Surrogate-model predictions

Ag(110)/CaZn$_2$P$_2$(0001)
functional: estimated r2SCAN+rVV10
remark: this method failed a lab check: work of separation
work of separation: 1.23 J/m²

P213 CoSi(100) on P-4m2 InGaSb2(100) [zincblende (110)]
functional: estimated r2SCAN+rVV10
remark: this method failed a lab check: work of separation
work of separation: 1.37 J/m²

Hf$_3$AlN(021)/Cd(10$\bar{1}$1)
functional: estimated r2SCAN+rVV10
work of separation: 2.63 J/m²

Cu$_2$CdSnS$_4$(001)/PrOI(001)
functional: estimated r2SCAN+rVV10
work of separation: 0.3 J/m²

V$_3$S(110)/CaTi$_2$O$_4$(001)
functional: estimated r2SCAN+rVV10
work of separation: 2.03 J/m²

fcc Co(100)/Ba$_2$NF(10$\bar{1}$4)
functional: estimated r2SCAN+rVV10
remark: this method failed a lab check: work of separation
work of separation: 1.82 J/m²

LaGaO$_3$(110)/TiO$_2$(101) (P4$_2$/mnm)
functional: estimated r2SCAN+rVV10
work of separation: 1.55 J/m²

Ta$_2$B(101)/ThN(100)
functional: estimated r2SCAN+rVV10
work of separation: 3.29 J/m²

B(11$\bar{2}$0)/GeAsSe(001)
functional: estimated r2SCAN+rVV10
work of separation: 1.25 J/m²

PaAs$_2$(001)/CaMnO$_3$(010)
functional: estimated r2SCAN+rVV10
remark: this method failed a lab check: work of separation
work of separation: 1.9 J/m²

Ta$_2$Si(112)/HfGeO$_4$(103)
functional: estimated r2SCAN+rVV10
remark: this method failed a lab check: work of separation
work of separation: 3.33 J/m²

Ca(001) bonded to W-terminated WC(0001) (tungsten carbide type)
functional: estimated r2SCAN+rVV10
remark: this method has passed no lab check, and failed one on pairs that react
work of separation: 2.11 J/m²

TaN(11$\bar{2}$0) (P$\bar{6}$2m)/SrHg(110)
functional: estimated r2SCAN+rVV10
work of separation: 1.75 J/m²

Sr$_3$As$_4$(110)/FeAs$_2$(101)
functional: estimated r2SCAN+rVV10
work of separation: 1.12 J/m²

Pm-3m CoGa(110) on P-42m AgIn5Se8(001)
functional: estimated r2SCAN+rVV10
remark: this method failed a lab check: work of separation
work of separation: 0.75 J/m²

Hf$_2$Ge(112)/Pt$_2$Te$_3$(0001)
functional: estimated r2SCAN+rVV10
work of separation: 1.93 J/m²

MnPt(110)/Ti(10$\bar{1}$1)
functional: estimated r2SCAN+rVV10
work of separation: 4.79 J/m²

CuAu(001)/Pb$_2$O$_3$(10$\bar{2}$)
functional: estimated r2SCAN+rVV10
remark: this method failed a lab check: work of separation
work of separation: 2.07 J/m²

IrO$_2$(110)/LaMg(100)
functional: estimated r2SCAN+rVV10
work of separation: 4.85 J/m²

NiTe$_2$(0001)/YSF(0001)
functional: estimated r2SCAN+rVV10
remark: this method failed a lab check: work of separation
work of separation: 0.29 J/m²

PtSn$_2$(111)/MnPt(110)
functional: estimated r2SCAN+rVV10
work of separation: 2.09 J/m²

V$_3$Sn(100)/NiSi(001)
functional: estimated r2SCAN+rVV10
work of separation: 3.65 J/m²

VTc(110)/NbAs$_2$(001)
functional: estimated r2SCAN+rVV10
work of separation: 4.31 J/m²

Os(0001) bonded to B$_2$O$_3$(01$\bar{1}$1) (trigonal boria type)
functional: estimated r2SCAN+rVV10
remark: this method failed a lab check: a work of adhesion's change between two substrates
work of separation: 0.53 J/m²